Machine-learning estimates, not calculations

Q: What does ML-predicted r²SCAN+rVV10 give for CuPd(110) on AlF3(01−12) (rhombohedral trifluoride structure) (remark: this method failed a lab check: a work of adhesion's change between two substrates)?
A: The ideal work of separation is 0.4 J/m2.

Task: estimate the ML-predicted r²SCAN+rVV10 result for Fm-3m PbSe(100) on P63/mmc BaAgP(10-10).
Answer: ideal work of separation 0.8 J/m2

Q: What does ML-predicted r²SCAN+rVV10 give for hexagonal NiSb(10$\bar{1}$0) with a monoclinic CuAl(001) overlayer?
A: The ideal work of separation is 1.8 J/m2.

Task: estimate the ML-predicted r²SCAN+rVV10 result for tetragonal Mo$_2$N(001) with an orthorhombic WP$_2$(010) overlayer.
Answer: ideal work of separation 2.2 J/m2

Task: estimate the ML-predicted r²SCAN+rVV10 result for the Sb(0001)/Ni$_2$B(112) interface (remark: this method has passed no lab check, and failed one on pairs that react).
Answer: ideal work of separation 2 J/m2

Task: estimate the ML-predicted r²SCAN+rVV10 result for trigonal Ge$_2$As$_2$Te$_5$(0001) with a hexagonal Cr$_2$AlC(0001) overlayer (remark: this method failed a lab check: work of separation).
Answer: ideal work of separation 2.3 J/m2

Q: What does ML-predicted r²SCAN+rVV10 give for the Ca(001)/CaO(001) interface (remark: this method failed a lab check: a work of adhesion's change between two substrates)?
A: The ideal work of separation is 0.5 J/m2.

Q: What does ML-predicted r²SCAN+rVV10 give for face-centered cubic Al(100) with a cubic HfW$_2$(100) overlayer?
A: The ideal work of separation is 4.5 J/m2.

Q: What does ML-predicted r²SCAN+rVV10 give for scheelite-type CaWO$_4$(001) with an orthorhombic MgSiN$_2$(010) overlayer?
A: The ideal work of separation is 2 J/m2.

Task: estimate the ML-predicted r²SCAN+rVV10 result for P-Ti$_3$AlC(111) with a CsCl-type TiRe(111) overlayer.
Answer: ideal work of separation 5.1 J/m2

Q: What does ML-predicted r²SCAN+rVV10 give for I4/m Nb5Se4(110) on P4/mbm Ta3B2(111)?
A: The ideal work of separation is 2.7 J/m2.

Task: estimate the ML-predicted r²SCAN+rVV10 result for P21/c MoO2(010) on P42/mnm SnO2(101) (remark: this method failed a lab check: work of separation).
Answer: ideal work of separation 2.3 J/m2